Estimates from a network trained on simulations for known or invented materials:

Calculations on KRaCl₂F (space group P2₁/m) with ML-r2SCAN+rVV10 yield a hole mass of 6 m_e.
Calculations on a (101)-oriented La₆Ga₂Co₆Ge surface (space group Cmcm) with ML-r²SCAN yield a surface energy of 1.0 J/m2.
With ML-r2SCAN with HSE06 band edges, we obtain for the point defect Ga_Sr in SrBa₂O₃ (space group P3̄m1) (under the most favorable growth conditions for the defect) (remark: further charges may be stable) a formation energy with Fermi level in mid gap of 0.9 eV.
Calculations on Cl on O's site in NaCaP3O9 (space group P-1) with ML-HSE (remark: further charges may be stable) yield a transition level above valence band (+1/0) of 4.6 eV.
Calculations on the (001) surface of ZnGa4O7 (space group C2/c) with ML-r²SCAN yield an ionization energy of 7.2 eV.
With ML-r2SCAN+rVV10, we obtain for Zn(0001) deposited on rock salt-type NbN(110) (remark: this method failed a lab check) a work of separation of 2.2 J/m².
Calculations on a Lu₀.₉Zr₀.₁O₀.₉₄N₀.₄/4H-SiC gate stack with ML-r2SCAN with hybrid band edges (remark: a learned potential made the glass; this method failed a lab check) yield an electron barrier of -0.3 eV.
With ML-HSE06 with spin–orbit coupling, we obtain for Ge₀.₉₃₇₅Sn₀.₀₆₂₅/In₀.₂₅Al₀.₇₅As₀.₂₅P₀.₇₅, strained to Sn₀.₁₅₆₂₅Ge₀.₈₄₃₇₅ (001) (remark: this method failed a lab check) a hole barrier from the first layer into the second of 1.2 eV.
Calculations on Sc5Ta2Fe3GeN9 (space group Cmcm) with ML-HSE yield an estimated band gap of 0.0 eV.
With ML-r²SCAN, we obtain for CsSc₃Ru₂Sn (space group I4/mmm) a bulk modulus of 35 GPa.
With an ML model of a dielectric-dependent hybrid with spin–orbit coupling, we obtain for PbHf₀.₅Sn₀.₅O₃/PbHf₀.₂₅Sn₀.₇₅O₃, strained to BaZr₀.₇₅Sn₀.₂₅O₃ (001) (remark: this method failed a lab check) an electron barrier from the first layer into the second of -0.1 eV.
Calculations on P4/nmm ThOS(001) on P63/mmc MoTe2(0001) with ML-r2SCAN+rVV10 with HSE06 band edges yield a valence offset (film less substrate) of -1.5 eV.
Calculations on RbBiP₂Se₆ (space group P3m1) with ML-r2SCAN+rVV10 yield a hole mass of 1.7 m_e.
With ML-r²SCAN, we obtain for Nd₆Si₂N₃O₃ (space group R3m) (remark: 4f levels left out) an estimated band gap of 0.0 eV.
Calculations on (Ti,Th)Ox-inserted amorphous SiO₂/HfO₂ (inserted cations: 75% Ti, 25% Th) with ML-r²SCAN (remark: a learned potential made the glass; this method failed a lab check; the HfO2 is largely crystalline) yield a threshold shift of -0.14 V.
With ML-DD-RSH-CAM, we obtain for Si vacancy in InGeSiSb (space group Cc) (remark: further charges may be stable) a transition level above valence band (0/-1) of 0.3 eV.
Calculations on Si₀.₆₃Al₀.₃P₀.₀₇Ox glass with ML-r2SCAN with HSE06's shift (remark: a learned potential made the glass; this method failed a lab check) yield an estimated Tauc gap of 6.8 eV.
With ML-r2SCAN+U, we obtain for BaCu(PO₄)F (space group P2₁2₁2₁) a shear modulus of 39 GPa.
Calculations on C₃H₁₂YCl₃N₆O₃ (space group Cc) with ML-r2SCAN+rVV10 yield an energy of formation of -0.9 eV/atom.
With ML-HSE, we obtain for the point defect In_Y in Ba₂Y₂O₅ (space group C2/m) (remark: further charges may be stable) a transition level above valence band (+1/0) of 0.6 eV.
With ML-r²SCAN, we obtain for double perovskite Ba₂ZnWO₆ an electronic permittivity by r2SCAN of 4.6.
Calculations on the Zr₅Si₃/β-Ga₂O₃(001) interface with ML-r2SCAN with HSE06 band edges (remark: this method failed a lab check) yield an electron barrier of 0.0 eV.
With ML-r2SCAN+rVV10, we obtain for Sb₀.₅₃Te₀.₂₃Si₀.₂Se₀.₀₄ glass (remark: a learned potential made the glass) a formation energy of 0.1 eV/atom.
With ML-r2SCAN with HSE06's shift, we obtain for Si₀.₇₃Hf₀.₁₉Al₀.₀₈Ox glass (remark: a learned potential made the glass; this method failed a lab check) an estimated Tauc gap of 6.4 eV.
With ML-r2SCAN+rVV10, we obtain for bilayer NaMo2O2Br6 (remark: this method failed a lab check) a work of separation of 0.23 J/m².
With ML-r2SCAN+rVV10, we obtain for Ti₀.₅₃Se₀.₃₂As₀.₁₅ glass (remark: a learned potential made the glass) a formation energy of -0.9 eV/atom.
Calculations on a substitutional vanadium impurity at the Ga site in Sr₂GaTaO₆ (space group I4/m) with ML-DD-RSH-CAM (remark: further charges may be stable) yield a transition level above valence band (+1/0) of 3.1 eV.
With ML-r²SCAN, we obtain for Mg₄Ti₂MnPd₅ (space group Cm) a plasma frequency of 3.0 eV.
With ML-r2SCAN+rVV10, we obtain for Th2As2S (space group I4/mmm) an energy of formation of -1.8 eV/atom.
Calculations on tin dissolved at low concentration in Zr (space group P6₃/mmc) with ML-r²SCAN yield a heat of solution from its element of -1.3 eV.
With ML-HSE, we obtain for the (001) surface of H12C13SN5O5 (space group P-1) (from the bulk band edges) an ionization energy of 6.0 eV.
With ML-r2SCAN+rVV10, we obtain for the (021) surface of Au2SnBi (space group Pmmn) a work function of 4.4 eV.